Surrogate-model predictions

surrogate HSE06 gives the C vacancy beside P in place of one Si atom in 4H-SiC a binding energy (attraction positive) for P_Si(+1) + v_C(+1) → P_Si–v_C(+2) of 0.36 eV.
estimated HSE06 gives the 1NN complex of Si on the Al sublattice with substitutional Na on the Al site in alpha-Al2O3 a Fermi-level-dependent binding energy at the conduction band's bottom of -0.8 eV.
ML-predicted HSE06 gives Y on the Zn site next to a Zr atom occupying a Zn site in zinc-blende ZnSe (space group F-43m) a binding energy of the pair in charge state +3 of -0.6 eV.
ML-predicted HSE06 predicts that Ge on Ga's site next to interstitial N in β-Ga2O3 has a binding energy (Fermi level at the conduction band's bottom) of 0.63 eV.
estimated HSE06 predicts that Y on Sr's site next to interstitial Mn in tetragonal SrTiO3 has a binding energy for Y_Sr(+1) + Mn_i(+1) → Y_Sr–Mn_i(+2) of 0.06 eV.
ML-HSE06 predicts that Na on Al's site next to a vacancy of La in rhombohedral LaAlO3 has a defect-pair binding energy for Na_Al(0) + v_La(-3) → Na_Al–v_La(-3) of 1.17 eV.
ML-estimated HSE06 gives a single Mo atom replacing Ga with one Sn atom in place of a host Ga atom as its nearest neighbour in hexagonal GaN a binding energy (positive if they attract) (Mo_Ga(+1) + Sn_Ga(+1) → Mo_Ga–Sn_Ga(+2)) of -0.35 eV.
ML-HSE06 predicts that the Re_Ce substitutional defect adjacent to Ba substituting for Ce in fluorite CeO2 has a pair binding energy at total charge +2 of 0.88 eV.
ML-HSE06 predicts that the Ti_Mo-Cr_i complex in bulk 2H-MoS2 has a pair binding energy (Ti_Mo(-2) + Cr_i(+2) → Ti_Mo–Cr_i(0)) of 2.09 eV.
surrogate HSE06 predicts that one I atom in place of a host Ge atom next to the B-on-Si substitution in zinc-blende SiGe (an ordered alloy) has a fixed-charge binding energy (q = +2) of 1.23 eV.
surrogate HSE06 predicts that the first-neighbour pair formed by Ga occupying one Si site and interstitial Cl in silicon has a binding energy (positive if they attract) (Fermi level at the conduction band's bottom) of 0.69 eV.
ML-predicted HSE06 predicts that a nearest-neighbor pair of tellurium replacing an oxygen atom and lutetium at a hafnium site in monoclinic HfO2 (space group P21/c) has a binding energy with the Fermi level at the conduction band's bottom of 0.14 eV.